ML-DFT (r2SCAN) predicts that MgMnSe₂(110) surface in I4̄2d, #122 has an ionization energy of 6.13 eV.